Machine-learning estimates, not calculations

surrogate hybrid DFT (HSE06) gives a pair made of a lutetium atom occupying a hafnium lattice site and the oxygen self-interstitial in m-hafnium oxide a binding energy (positive if they attract) (Lu_Hf(-1) + O_i(0) → Lu_Hf–O_i(-1)) of 0.3 eV.
ML-estimated DFT (r2SCAN) predicts that diffusion of the Nb_C-V_C complex in 3C-silicon carbide (q=-1) has a migration barrier of 5.19 eV.
ML-estimated hybrid DFT (HSE06) predicts that Re on Ga's site next to interstitial F in beta-Ga2O3 (C2/m) has a binding energy (positive if they attract) (Re_Ga(+2) + F_i(-1) → Re_Ga–F_i(+1)) of 1.04 eV.
ML-predicted hybrid DFT (HSE06) predicts that a pair made of a calcium atom occupying an aluminum lattice site and a tellurium atom occupying an oxygen lattice site in alpha-alumina (remark: shallow levels aren't counted) has a transition level above valence band (+2/+1) of 1.48 eV.
surrogate hybrid DFT (HSE06) gives a pair made of a magnesium atom occupying a zirconium lattice site and the sodium interstitial in monoclinic zirconia (P21/c, monoclinic) (remark: shallow levels aren't counted) a transition level above valence band (+1/-1) of 1.09 eV.
ML-predicted hybrid DFT (HSE06) gives a pair made of a carbon atom occupying a nitrogen lattice site and an indium atom occupying an aluminum lattice site in wurtzite aluminum nitride (P63mc, hexagonal) a binding energy (positive if they attract) (Fermi level at mid-gap) of 0.16 eV.